ML-DFT (r2SCAN) gives the (110) surface of ZnGa2S4 in I-4 (from the bulk band edges) an ionization potential (IP) of 7.1 eV.
ML-DFT (r2SCAN) gives AlMnCo2 in P4/mmm an ωp of 3.2 eV.
ML-DFT (r2SCAN) gives a-Ga–Sb–Se–S (18 at.% Ga, 5 at.% Sb, 50 at.% Se and 27 at.% S) (remark: a learned potential made the glass) a zero-frequency dielectric constant of 12.
ML-r²SCAN+rVV10 with HSE06 band edges predicts that a tetragonal Ca4Sb2O(001)/cubic TlCl(100) junction has a valence band discontinuity ΔEv (positive if higher in Ca4Sb2O) of 2.0 eV.
ML-r²SCAN with HSE06's shift gives a-Ge–Se (51 at.% Ge and 49 at.% Se) (remark: a learned potential made the glass; this method failed a lab check) a predicted Eg (Tauc) of 0.8 eV.
ML-DFT (r2SCAN) predicts that the (012) surface of Zn3Au2 in Fdd2 has a WF of 4.6 eV.
ML-DFT (r2SCAN) predicts that the (100) surface of HfSiSe4 in I41md has an ionization potential (IP) of 5.8 eV.
ML-r²SCAN+D4 predicts that the (100) surface of Li4OI2 in I4/mmm has an ionization potential (IP) of 5.6 eV.
ML-DFT (r2SCAN) gives Ga2Na2Si3O10 in Cc (at 300 K) a lattice thermal conductivity κ_pure of isotopically pure material of 1.9 W/(m K).
ML-DFT (r2SCAN) gives the (100) surface of Ga2Cu2Mn4N in P4/mmm an energy of nitrogen adsorption with the regularized-restored SCAN (r²SCAN) functional of -0.6 eV.
ML-DFT (r2SCAN) predicts that the (211) surface of BaCoAm2S5 in I4/mcm has a WF of 4.7 eV.
ML-r²SCAN+rVV10 predicts that WSSe monolayer (Se side down) supported on Ti3C2Cl2 has an unrelaxed work of separation W_sep of 0.3 J/m².
ML-DFT (r2SCAN) predicts that TaIr3 on 3C-SiC(001) has a specific interface energy γi of 2.0 J/m².
ML-r²SCAN+rVV10 with HSE06 band edges predicts that a HfO2(110) [Pca21]/4H SiC(10-10) junction has a valence band discontinuity ΔEv (positive if higher in HfO2) of -2.8 eV.
ML-HSE06+SOC predicts that the junction between Mg0.375Hg0.625Te and Zn0.3125Cd0.6875Se0.125Te0.875, strained to CdTe (001) (remark: this method failed a lab check) has a valence band discontinuity ΔEv (positive if higher in Hg0.625Mg0.375Te) of 0.0 eV.
ML-DFT (r2SCAN) gives Cd14SnSe16 in Cm a bulk modulus K of 45 GPa.
ML-hybrid DFT (HSE06) gives the (110) surface of ordered Ge0.5Si0.5 in F-43m (from the bulk band edges) an ionization potential (IP) of 5.2 eV.
an ML model of a learned potential predicts that a-Si-Ta-O-N (cation ratio Si:Ta = 85:15, N/(N+O) = 0.27) has a mass density of 3.4 g/cm³.
ML-r²SCAN+rVV10 predicts that strontium pyroarsenate (Sr2As2O7) in Pnma has an enthalpy of formation of -2.3 eV/atom.
ML-r²SCAN+rVV10 predicts that monoclinic LaNbO4(22-1) covered by orthorhombic BaCO3(101) (remark: this method failed a lab check) has a work of separation of 1.0 J/m².
an ML model of a dielectric-dependent hybrid+SOC predicts that the junction between PbZrO3 and KTaO3, strained to SrZrO3 (001) (remark: this method failed a lab check) has a conduction band discontinuity ΔEc (positive if higher in KTaO3) of -0.6 eV.
ML-r²SCAN+rVV10 gives cubic ThO2(111) covered by hexagonal Pd2Ge(10-10) (remark: this method failed a lab check) a work of separation of 1.0 J/m².
ML-r²SCAN+rVV10 predicts that the (11-1) surface of Ba3Al2P4 in C2/c has a surface formation energy of 0.7 J/m².
ML-DFT (r2SCAN) gives GaPt2LaSi in P4/nmm an enthalpy of formation of -1.1 eV/atom.